- Ga2NiPd2Rh3 [Cmmm]: ML-r2SCAN universal elastic anisotropy index 1.10
- Sc3Zn3SbSi2O14 [I-4]: ML-r²SCAN shifted to the HSE06 gap predicted E_onset − Eg 0.260 eV
- Au3Ni4 [Immm]: ML-r2SCAN worst-axis ρ0λ 11.2 ×10⁻¹⁶ Ω m²
- Y8Sc7MoO24 [P-1]: ML-r2SCAN predicted direct band gap deformation potential ∂Eg,dir/∂ln V 0.88 eV